None of the values below was calculated or measured; each is a machine-learned estimate of what the named method would yield. Some random noise has been added.

The predicted binding energy (energy released on pairing) for neutral pair from neutral constituents for Ni on Ge's site next to Y on Ge's site in diamond-cubic Ge (Fd-3m), using surrogate hybrid DFT (HSE06), is 1.7 eV.
The value we adopt for the surrogate hybrid DFT (HSE06) binding energy (positive if they attract) (between neutral defects) of the (F_Ge + H_Si) complex in zinc-blende Si0.5Ge0.5 (ordered alloy) is 2.23 eV.
The E<sub>b</sub> (energy released on pairing) for neutral defects obtained with surrogate hybrid DFT (HSE06) for Mn on Si's site next to Zr on Si's site in diamond cubic Si (Fd-3m) is 1.9 eV.
In the case of Br on Ge's site next to Mg on Si's site in zinc-blende SiGe (F-43m, an ordered alloy), the binding energy of the complex (neutral defects, positive means attraction) from surrogate hybrid DFT (HSE06) is 2.68 eV.
The value we adopt for the surrogate hybrid DFT (HSE06) binding energy (positive if they attract) (between neutral defects) of an interstitial Au atom neighboring an interstitial Na atom in zinc blende Si0.5Ge0.5 (an ordered alloy) is 1.3 eV.
With exchange and correlation described by surrogate hybrid DFT (HSE06), the interstitial binding energy (relative to the existing neutral cluster and a distant neutral interstitial, positive if bound) for the dopant-decorated vacancy SeV in Ge with interstitial O attached is about 1.63 eV.
Modelling interstitial Au attached to the GeV complex in Si-I (remark: all defects neutral) with surrogate hybrid DFT (HSE06), one finds that the incremental interstitial binding energy is 5.9 eV.
Surrogate hybrid DFT (HSE06) predicts the binding energy E<sub>b</sub> (positive if bound) for neutral defects for Mo on Si's site next to Ta on Si's site in diamond cubic Si (Fd-3m) to be about 2.9 eV.
In surrogate hybrid DFT (HSE06), the interstitial detachment energy (cost of moving the added interstitial far from the cluster, all species neutral) associated with the vacancy-dopant cluster MgV in elemental silicon after capturing one Al atom in an interstitial position is about 3.78 eV.
Modelling a complex of Sn on the Si site and the Hf interstitial in zinc blende Si0.5Ge0.5 (F-43m, chemically ordered alloy) with surrogate hybrid DFT (HSE06), one finds that the association energy (neutral pair from neutral constituents, positive if bound) is about 0.12 eV.
Density functional theory with surrogate hybrid DFT (HSE06) puts the binding energy of the complex (neutral defects, isolated defects minus complex) for S on Ge's site next to interstitial Ni in zinc-blende SiGe (F-43m, an ordered alloy) at 0.91 eV.
Question: For the defect in Ge made by adding an extra B atom between lattice sites to a single SiV defect, what is the trap binding energy (last interstitial only, all species neutral, positive if trapped) in surrogate hybrid DFT (HSE06)? Answer: 6.0 eV.
When Cl on Ge's site next to Sr on Ge's site in diamond-cubic Ge (Fd-3m) is treated with surrogate hybrid DFT (HSE06), the binding energy (positive if they attract) (between neutral defects) is 2.92 eV.
For the Ru interstitial attached to the vacancy-dopant cluster MgV in silicon-I (remark: all defects neutral), surrogate hybrid DFT (HSE06) gives the stepwise interstitial binding energy as 3.0 eV.
If you need the incremental interstitial binding energy for Si containing an extra Co atom between lattice sites attached to the vacancy-dopant cluster SnV (remark: all defects neutral), surrogate hybrid DFT (HSE06) gives about 3.3 eV.
When interstitial Na bound to a vacancy with one Ga on neighbouring lattice sites in diamond-cubic Ge is treated with surrogate hybrid DFT (HSE06), the attachment energy (one extra neutral interstitial joining a neutral cluster, positive if bound) is about 1.47 eV.
